Formula; Space group; Method; Formation energy with spin-orbit coupling [eV/atom]
Mg3ZnIn4Sb4; I4/mmm; ML-r²SCAN+rVV10; -0.17
Cs5 Te3; I4/m; ML-r²SCAN+rVV10; -1.19
Hf1 Zr7; P-6m2; ML-r²SCAN; 0.04
H2 I2 Pa1; R-3m; ML-r²SCAN+rVV10; -0.82
At2 Cl1 Gd1; C2/m; ML-r²SCAN+rVV10; -1.69
C1 Se1; C2/m; ML-r²SCAN+rVV10; 0.16
Ga3 Mn4 Ti2; P-3m1; ML-r²SCAN; -0.27
Ba12 Ga6 Rh1; R-3; ML-r²SCAN; -0.31
Cu2 S8 Sn1 Tl1; P-1; ML-r²SCAN+rVV10; -0.23
Pd2 Pt4 Re6 Ta15; I4/mmm; ML-r²SCAN; -0.44
B2 Ge1 O5; P21/c; ML-r²SCAN; -2.21
Mg1 Pd2 Zr2; P4/mbm; ML-r²SCAN; -0.61
Nb3 Pt6 W4; Pnma; ML-r²SCAN; -0.45
Au5ZnSn; C2/c; ML-r²SCAN; -0.05
Pd3CoSn4; Pm; ML-r²SCAN; -0.31
Nb1 Pt2 Ta1 Zn2; Pm; ML-r²SCAN; -0.58
Cs7KCa8Al2As14; I-4m2; ML-r²SCAN+rVV10; -1.00
Ni4 Pt5 V1; P4/mmm; ML-r²SCAN; -0.23
Ir1 Tl2 Zn1; Amm2; ML-r²SCAN; 0.06
Au1 La1 S1; I4/mmm; ML-r²SCAN+rVV10; -1.63
Ag1 F2 O2 Os1; P21/c; ML-r²SCAN; -1.31
Ca3 Fe6 P7 Se3 Ti3; P63/m; ML-r²SCAN; -0.97
Pt1 Rb2 Te2; Immm; ML-r²SCAN+rVV10; -0.90
Cu1 Ge1 Ta2; P4/mmm; ML-r²SCAN; -0.12
Cr1 Sn1 Te4; C2/m; ML-r²SCAN+rVV10; -0.25
Pb4PtIr3O14; C2/m; ML-r²SCAN; -0.92
HfCo3P2; C2/m; ML-r²SCAN; -0.81
Ag1 O1 Te2; P4/m; ML-r²SCAN+rVV10; -0.25
Bi1 La2 Se1; P4/mmm; ML-r²SCAN+rVV10; -1.73
Fe1 Pd3 Pt4 Rh8; Pm-3m; ML-r²SCAN; -0.05
Y2In6Co2Hg3Ir3; Pnma; ML-r²SCAN+rVV10; -0.29
V4Au2BrClO4; R-3m; ML-r²SCAN; -1.64